(201̄)-oriented monoclinic Cs₂Sb₄O₁₁ surface (C2/m, No. 12); ML-r2SCAN; ionization energy 5.83 eV
(0001)-oriented trigonal Ca₅GeTe₆ surface (P3̄m1, No. 164); ML-r2SCAN+rVV10; ionization energy 5.45 eV
(0001)-oriented rhombohedral SiThO₄ surface (R3̄m, No. 166); ML-r2SCAN; ionization energy 6.58 eV
(011)-oriented monoclinic NiSc₂B₄O₁₀ surface (P2₁/c, No. 14); ML-r2SCAN+U+rVV10; ionization energy 6.84 eV
(0001)-oriented rhombohedral NiGeO₃ surface (R3̄, No. 148); ML-r2SCAN; ionization energy 5.37 eV
GeSi3O8 (C2), (11-1) surface; ML-r2SCAN+rVV10; ionization energy 8.00 eV
(112)-oriented tetragonal InNpO₄ surface (I4₁/amd, No. 141); ML-r2SCAN; ionization energy 6.12 eV
(101̄)-oriented monoclinic SiP₂O₅ surface (C2/c, No. 15); ML-r2SCAN+U; ionization energy 6.68 eV
Sr2Sn (Fm-3m), (111) surface; ML-r2SCAN; ionization energy 2.65 eV
ZrSeS (Pnma), (100) surface; ML-r2SCAN+rVV10; ionization energy 6.19 eV
(0001)-oriented rhombohedral AlB₃O₆ surface (R3̄m, No. 166); ML-r2SCAN+U; ionization energy 7.91 eV
(001)-oriented monoclinic Sr₃Sn₂As₄ surface (C2/c, No. 15); ML-r2SCAN+rVV10; ionization energy 4.13 eV
(010)-oriented orthorhombic LiCd₆InTe₈ surface (Imm2, No. 44); ML-r2SCAN+rVV10; ionization energy 5.53 eV
(001)-oriented orthorhombic Mg₃ZnS₂O₂ surface (Pnma, No. 62); ML-r2SCAN; ionization energy 5.65 eV
(201̄)-oriented monoclinic AlSeCl surface (C2/m, No. 12); ML-r2SCAN+rVV10; ionization energy 7.04 eV
(010)-oriented triclinic YTi₇Si₈O₂₈ surface (P1, No. 1); ML-r2SCAN+U+rVV10; ionization energy 4.44 eV
(112̄6)-oriented rhombohedral Li₃ScO₃ surface (R3̄, No. 148); ML-r2SCAN; ionization energy 4.62 eV
(0001)-oriented trigonal AuAlS₂ surface (P3m1, No. 156); ML-r2SCAN+rVV10; ionization energy 5.70 eV
(001)-oriented monoclinic TiNbVO₆ surface (Pc, No. 7); ML-r2SCAN+D4; ionization energy 4.95 eV
(0001)-oriented hexagonal Cs₃Sr₁₀Ta₁₂Sb₃O₄₉ surface (P6₃/mmc, No. 194); ML-r2SCAN+rVV10; ionization energy 5.20 eV
(101̄3)-oriented trigonal K₂SeO₃ surface (P3̄m1, No. 164); ML-r2SCAN; ionization energy 4.94 eV
(001)-oriented monoclinic SbO₂ surface (P2₁/c, No. 14); ML-r2SCAN; ionization energy 6.28 eV
GeWO4 (Cmmm), (010) surface; ML-r2SCAN+U; ionization energy 5.76 eV
(112̄2)-oriented hexagonal Na₂Te surface (P6₃/mmc, No. 194); ML-r2SCAN+rVV10; ionization energy 4.06 eV
(110)-oriented tetragonal SnS₃ surface (P4̄2₁m, No. 113); ML-r2SCAN+rVV10; ionization energy 5.67 eV
Ti2Ta2O9 (C2/m), (111) surface; ML-r2SCAN; ionization energy 7.30 eV
CdMgSe2 (I-42d), (102) surface; ML-r2SCAN; ionization energy 6.26 eV
(102)-oriented orthorhombic BaPbS₃ surface (Pnma, No. 62); ML-r2SCAN; ionization energy 4.94 eV
(101̄2)-oriented hexagonal Sr₂CoTaO₆ surface (P6̄2c, No. 190); ML-r2SCAN; ionization energy 5.12 eV
(100)-oriented monoclinic Ba₂AuI₃ surface (P2₁/m, No. 11); ML-r2SCAN+rVV10; ionization energy 5.21 eV
(100)-oriented orthorhombic Ca₄TeSe₃ surface (Pmn2₁, No. 31); ML-r2SCAN; ionization energy 5.21 eV
(112̄0)-oriented rhombohedral AlRe₃O₁₂ surface (R3c, No. 161); ML-r2SCAN; ionization energy 8.72 eV